Rough figures, taken from calculations and perturbed at random

Q: What does approximate HSE06 give for B incorporated on the Ga sublattice neighboring interstitial N in GaN?
A: The transition level above valence band (+3/+2) is 0.02 eV.

Task: estimate the approximate HSE06 result for Ca on Hf's site next to Si on Hf's site in monoclinic HfO2 [P21/c] (remark: some electrons of Ca_Hf–Si_Hf(-3) may be the host's own).
Answer: transition level above valence band (-2/-3) 5.41 eV

Q: What does approximate HSE06 give for a H interstitial defect neighboring interstitial O in sapphire (Al2O3)?
A: The binding energy (positive if they attract) (H_i(+1) + O_i(-2) → H_i–O_i(-1)) is 1.73 eV.

Q: What does approximate HSE06 give for Y on Al's site next to Zr on Al's site in wurtzite AlN [P63mc]?
A: The transition level above valence band (0/-1) is 4.97 eV.